Estimates for ideal, clean interfaces

When TiO (001) on top of PtGe2 (010) is calculated with ML-predicted r2SCAN+rVV10, the W_sep is 2 J/m².
We ran ML-predicted r2SCAN+rVV10 on ScGe (001) on top of RbDyS2 (0001) (remark: this method failed a lab check: work of separation) and found that its W_sep is 0.2 J/m².
When LaRu2 (111) on top of TiTe2 (0001) is calculated with ML-predicted r2SCAN+rVV10, the W_sep is 1.6 J/m².
When Cu2HgGeS4 (001) on top of AlGaAs2 (100) [zincblende (110)] is calculated with ML-predicted r2SCAN+rVV10, the W_sep is 0.6 J/m².
When Mo (100) on top of Ir3Si (001) is calculated with ML-predicted r2SCAN+rVV10, the W_sep is 5.5 J/m².
When SrPd5 (0001) on top of bcc W (100) is calculated with ML-predicted r2SCAN+rVV10, the W_sep is 5 J/m².
We ran ML-predicted r2SCAN+rVV10 on Pm-3m FeNi3(111) on F-43m InAs(111)A (remark: this method failed a lab check: work of separation) and found that its W_sep is 2.3 J/m².
We ran ML-predicted r2SCAN+rVV10 on PtSn2 (111) on top of cubic ZnS (111)B (remark: this method failed a lab check: work of separation) and found that its W_sep is 0.9 J/m².